Estimated by a model fitted to DFT

Task: estimate the ML-HSE06 result for a nearest-neighbor pair of Ca replacing a Zr atom and substitutional B on the Zr sublattice in monoclinic ZrO2 in P21/c (remark: shallow levels aren't counted).
Answer: -1/-3 thermodynamic level (from VBM) 1.89 eV

Q: What does surrogate HSE06 give for Cl on the O sublattice paired with the Ag_Ti substitutional defect at nearest-neighbour distance in anatase TiO2 (remark: shallow levels aren't counted)?
A: The (0/-2) level measured from the valence band maximum is 1.67 eV.

Task: estimate the ML-estimated HSE06 result for a complex of silicon at a boron site and substitutional strontium on the boron sublattice in bulk hexagonal BN (remark: shallow levels aren't counted).
Answer: transition level above valence band (0/-1) 4.12 eV

Task: estimate the surrogate HSE06 result for an interstitial Na atom next to N on the O sublattice in baddeleyite-type HfO2 (remark: shallow levels aren't counted).
Answer: transition level above valence band (+5/+3) 1.22 eV